Values estimated by a neural network for known or invented materials (not simulated directly):

compound; space group; case; theory; work function φ [eV]
intermetallic CaOs(0001) surface; P6_3/mmc, hexagonal; -; ML-LDA; 2.45
Ga2Cr4O3; P-3m1; (0001) surface; ML-r2SCAN; 5.36
Zr4SnB2N2(11-20) surface; P3m1, trigonal; -; ML-r2SCAN; 3.32
Ti2CuTe4; P4/m; (110) surface; ML-rev-vdW-DF2; 4.82
Cs3Ga3C16 (cesium gallium carbide); P6/mmm, hexagonal; (0001)-oriented surface; ML-r2SCAN; 1.97
HfAs (hafnium arsenide); P6_3/mmc, hexagonal; (0001)-oriented surface; ML-r2SCAN; 5.00
intermetallic TiIn8FeCu2(010) surface; Pmc2_1, orthorhombic; -; ML-r2SCAN; 4.16
intermetallic Y3Ag(201) surface; P4/mmm, tetragonal; -; ML-r2SCAN; 3.18
TiV4WSi2 (titanium vanadium tungsten silicide); Pm, monoclinic; (110)-oriented surface; ML-r2SCAN; 4.04
ScCr2S4; C2/m; (211) surface; ML-r²SCAN+rVV10; 4.75
CuAgZn2; Fm-3m; (210) surface; ML-r2SCAN; 4.37
Y5Mn3Co9PC6; P2/m; (001) surface; ML-r2SCAN; 3.13
Ti3AlC (titanium aluminum carbide); Cmcm, orthorhombic; (150)-oriented surface; ML-r2SCAN; 3.82
Tm2Ir2Cu; Immm; (017) surface; ML-r2SCAN; 3.64
intermetallic NbV4Rh(31-1) surface; C2/m, monoclinic; -; ML-r2SCAN; 4.26
intermetallic BaIr(10-10) surface; P6_3/mmc, hexagonal; -; ML-r²SCAN+rVV10; 1.96